* fergusonite HoTaO<sub>4</sub> [C2/c, monoclinic], Mg incorporated on the Ta sublattice (Mg<sub>Ta</sub>): ML-r2SCAN with HSE06 band edges (remark: further charges may be stable; 4f levels left out) transition level above valence band (0/-1) 1.3 eV
* BaMn(AsO4)2 [C2/m]: ML-DFT-HSE06 electronic permittivity 3.6
* La<sub>4</sub>Zr<sub>2</sub>Ni<sub>9</sub>Ir<sub>9</sub> [P4/mmm, tetragonal]: ML-DFT-r2SCAN shear modulus 71 GPa
* Ba3Pt4Bi4 [Immm], (114) surface: ML-DFT-r2SCAN work function 3.4 eV
* RbCd<sub>2</sub>MnO<sub>4</sub>(OH)<sub>4</sub> [P-1, triclinic]: ML-DFT-HSE06 estimated band gap 2.0 eV
* crystalline Ti<sub>3</sub>SbN<sub>4</sub> gate electrode on a-ZrO<sub>2</sub>: ML-DFT-r2SCAN (remark: a learned potential made the glass; this method failed a lab check) effective work function 3.9 eV
* LaInN2 [C2/c]: ML-DFT-HSE06 energy of formation -0.6 eV/atom
* Sn(100) on a Ti-ended Ti<sub>2</sub>SC(0001) substrate: ML-r2SCAN+rVV10 (remark: this method failed a lab check) work of separation 3.3 J/m²
* non-crystalline ZnGePHfO<sub>x</sub> (Zn:Ge:P:Hf = 66:16:12:6): ML-DFT-r2SCAN (remark: a learned potential made the glass) static dielectric constant 11
* NbSn gate electrode on a-ZrO<sub>2</sub>, with 4.5 O/nm² at the interface: ML-DFT-r2SCAN (remark: a learned potential made the glass) unrelaxed work of separation 2.4 J/m²
* Ca<sub>3</sub>BN<sub>3</sub> [P4/mmm, tetragonal], Ta incorporated on the N sublattice (Ta<sub>N</sub>): ML-DFT-HSE06 (remark: further charges may be stable) transition level above valence band (+1/0) 0.8 eV
* manganese iridium bromide MnIrBr₆ [P1]: ML-r2SCAN+U+rVV10 plasma frequency 0.9 eV